Surrogate-model predictions

estimated HSE06 gives Br diffusing interstitially in diamond-cubic Si (singly negative) a migration barrier of 1.23 eV.

estimated HSE06 predicts that Sb on Al's site next to interstitial O in α-Al2O3 (space group R-3c) has an E_b for neutral pair from neutral constituents (energy cost of separating the pair) of 3.29 eV.

ML-estimated HSE06 predicts that the Se_C–O_C pair in 4H-SiC (remark: shallow levels aren't counted) has a trap level E_t − E_v (+2/+1) of 2.55 eV.

surrogate HSE06 predicts that the Vac_S–Mg_W pair in 2H-WS2 (remark: shallow levels aren't counted) has a trap level E_t − E_v (-2/-3) of 1.02 eV.

ML-estimated HSE06 predicts that the Ta_In–As_In pair in bixbyite In2O3 (space group Ia-3, #206) has an E_b for As_In[0] + Ta_In[+2] -> (As_In–Ta_In)[+2] (energy cost of separating the pair) of 0.44 eV.

ML-estimated HSE06 gives Be on Hf's site next to Sn on Hf's site in monoclinic HfO2 (space group P21/c) an E_b for Fermi level at the host's own trapped hole's level (energy cost of separating the pair) of 0.33 eV.

estimated HSE06 predicts that the Y_Si–Te_O pair in alpha-quartz SiO2 has an E_b for neutral pair from neutral constituents (energy cost of separating the pair) of 2.93 eV.

surrogate HSE06 predicts that the Li_Zr–Al_Zr pair in monoclinic ZrO2 (space group P2_1/c, #14) has an E_b for Al_Zr[0] + Li_Zr[0] -> (Al_Zr–Li_Zr)[0] (energy cost of separating the pair) of 1.37 eV.

ML-HSE06 predicts that Sr diffusing interstitially in wurtzite GaN (doubly positive) has a migration barrier of 1.13 eV.

ML-predicted r2SCAN gives Cr migration by the interstitial mechanism in SiGe (space group F-43m) (ordered zinc-blende, charge 0) a migration barrier of 0.72 eV.

estimated HSE06 gives Cl diffusing interstitially in bulk 2H-MoS2 (singly positive) a migration barrier of 1.27 eV.

estimated HSE06 gives the Nb_Al–Mn_Al pair in wurtzite AlN (space group P6_3mc, #186) (remark: shallow levels aren't counted) a trap level E_t − E_v (+3/+2) of 0.23 eV.